According to ML-r2SCAN meta-GGA, TiMn3Nb2Au3S9 (P4/mmm) has a bulk modulus of 69 GPa.
According to ML-r2SCAN meta-GGA, a PdSi/ZnS (110) Schottky junction has an interface energy of 1.1 J/m^2.
At the ML-r2SCAN meta-GGA level, NbPdGe (Pnma) shows a plasma energy ħω_p of 2.7 eV.
According to an ML model of a learned potential, amorphous Ge17Sb11Se33S39 has a mass per unit volume of 3.5 g/cm3.
At the ML-r2SCAN+rVV10 level, C-terminated W2C (110) (ζ-Fe2N type) covered by Pd (111) (remark: this method failed a lab check) shows an ideal work of separation (W_sep) of 3.5 J/m^2.
At the ML-r2SCAN+rVV10 level, RbLiTb2Ag2Se5 (Pna21) shows a shear modulus μ of 23 GPa.
According to ML-r2SCAN meta-GGA, the (111) surface of CuZn4Ga (I4/mcm) has an E_vac − EF of 4.3 eV.
At the ML model of the study of adsorption in HSE06+D4 (starting from r2SCAN's structures) level, the (1 3 -1) facet of FeTi2C (C2/m) shows an E_ads(H) from HSE06+D4 of -1.3 eV.
At the ML-r2SCAN+rVV10 level, C13H16O4S (P21) shows a formation enthalpy of -0.2 eV per atom.
According to ML-r2SCAN+rVV10, Al2TeS2 (P42/m) (temperature: 300) has a direction-averaged phonon thermal conductivity of the isotopically pure crystal at 300 K from the Boltzmann transport equation with r2SCAN of 5 W/(m·K).
At the ML-r2SCAN+rVV10 level, amorphous Zr64Al36 oxynitride with 31% N (remark: a learned potential made the glass) shows an elastic modulus of 152 GPa.
According to ML-r2SCAN meta-GGA, La8Ga2Al (C2/m) has a formation enthalpy of -0.3 eV per atom.
At the ML-r2SCAN meta-GGA level, Ca5VP4 (R-3m) shows a bulk modulus of 47 GPa.
At the ML-r2SCAN meta-GGA level, a neutral Ca-site vacancy (V_{Ca}) in CaPdAl (P-62m) (in the calcium-rich limit) shows an energy of formation of 2.4 eV.
At the ML-HSE06+SOC level, GaSb/Ge, (001) orientation, at the in-plane lattice constant of GaAs (remark: this method failed a lab check) shows a valence band offset Ev(GaSb) − Ev(Ge) of 0.5 eV.
At the ML-r2SCAN+rVV10 with HSE06 band edges level, C2/c SrSiO3(10-1) on Cmc21 SrBi2Ta2O9(100), fit 2 shows a valence band offset Ev(SrSiO3) − Ev(SrBi2Ta2O9) of -0.5 eV.
According to ML-r2SCAN meta-GGA, Ca2IrO4 (Amm2) has a shear modulus μ of 54 GPa.
At the ML-HSE06 hybrid DFT level, BaSrTa4O12 (P212121) shows a predicted Eg of 4.5 eV.
At the ML-r2SCAN with HSE06's shift level, amorphous Ag58In29Zn13 oxide (remark: a learned potential made the glass; this method failed a lab check) shows a predicted Eg (Tauc) of 1.7 eV.
At the ML model of a dielectric-dependent hybrid+SOC level, SrHfO3/SrSnO3, (001) orientation, at the in-plane lattice constant of Sr0.5Ca0.5ZrO3 (remark: this method failed a lab check) shows a valence band offset Ev(SrHfO3) − Ev(SrSnO3) of 0.1 eV.
At the ML-r2SCAN+rVV10 level, Ta3Pm3TlGeN2 (R-3m) (remark: 4f levels left out) shows a predicted Eg of 0.0 eV.
According to ML-r2SCAN meta-GGA, Ti3Sb4Sn2 (I4/mmm) has a formation enthalpy of -0.3 eV per atom.
According to ML-r2SCAN meta-GGA, As6O6S2 (P-1) has an effective mass (holes) of 2.0 m_0.
According to ML-r2SCAN+rVV10 with HSE06 band edges, the tetragonal Cu2CdSiTe4 (001)/cubic ZnSe2 (100) heterojunction has a valence band offset Ev(Cu2CdSiTe4) − Ev(ZnSe2) of 0.5 eV.
According to an ML model of a learned potential, amorphous La48S47Ti5 oxide has a mass per unit volume of 4.5 g/cm3.
According to ML-r2SCAN meta-GGA, HfNbO3N (P21) has a static relative permittivity of 25.
At the ML-r2SCAN meta-GGA level, Li2Ca7 (R3m) (remark: without LO-TO splitting) shows a maximum zone-center phonon frequency (no LO-TO splitting) of 265 1/cm.
At the ML-r2SCAN with HSE06 band edges level, an Er3Si5/6H-SiC (000-1) Schottky junction (remark: this method failed a lab check; 4f levels left out) shows a Schottky barrier to the conduction band of 1.7 eV.
At the ML-r2SCAN meta-GGA level, Au3ZnGa2 (Pmmn) shows a bulk modulus of 107 GPa.
According to ML-HSE06 hybrid DFT, Cd4PI5 (P3m1) has a predicted Eg of 2.3 eV.
According to ML-r2SCAN meta-GGA, the (01-18) facet of BaSrPdAl (R3m) has a surface energy γ of 0.5 J/m^2.
At the ML model of the study of adsorption in HSE06+D4 (starting from r2SCAN's structures) level, the (1 1 1) facet of Ti2NiGa (F-43m) shows an E_ads(H) from HSE06+D4 of -1.1 eV.